We used a machine-learned model to estimate what the named method would give for every value below; these are not calculations or measurements. Some random noise has been added.

The entry for one indium atom in place of a host Si atom located at the Si(110)/Re boundary (remark: an idealized interface) records the estimated r2SCAN interface segregation energy as -1.80 eV.
The estimated HSE06 functional places the binding energy (energy released when two neutral defects form a neutral pair) for the Zr_Te substitutional defect paired with sulfur at a site normally held by Mo at nearest-neighbour distance in 1L-MoTe$_{2}$ at 2.99 eV.
Here the binding energy of the added interstitial for the defect in silicon made by adding interstitial chlorine to a complex of one vacancy and one B on adjoining lattice sites (remark: all defects neutral) is given by estimated HSE06 as 4.72 eV.
[estimated r2SCAN+rVV10] The relaxed separation energy per unit area for a layer of Ir(001) on a substrate of Ga$_{2}$O$_{3}$(100) (β-gallia structure) with fluorine at an areal density of 7.1 nm^-2 sandwiched between them (remark: this method failed a lab check: a work of adhesion's change between two substrates) is about 0.5 J/m².
When the (Liᵢ + Ptᵢ) complex in rock-salt MgO is treated with estimated HSE06, the pair binding energy (positive = bound) for neutral defects is 2.56 eV.
Estimated segregation energy (negative when the best interface site is more stable than a site inside the semiconductor) for the beryllium-on-Si substitution at the interface of NbGe$_{2}$ on Si(110) (remark: an idealized interface) (estimated r2SCAN): -1.9 eV.
For the Cu(001)/MoB(112) (α-MoB structure) stack with chlorine at 9.1 atoms per nm² between the layers (remark: this method has passed no lab check, and failed one on pairs that react), we find the estimated r2SCAN+rVV10 relaxed work of separation (impurity left on the energetically preferred surface) to be about 1.1 J/m².
The value we adopt for the estimated HSE06 binding energy (positive if they attract) (between neutral defects) of the Bi_O-Ti_Ce complex in ceria (cerium(IV) oxide) (Fm-3m, No. 225) is about 4.6 eV.
The table lists the estimated r2SCAN segregation energy (dopant energy at the best interface site minus that inside the semiconductor) for the Nb$_{2}$AlC (MAX phase)/Ge(110) interface with the Sb_Ge substitutional defect (remark: an idealized interface) as about -0.8 eV.
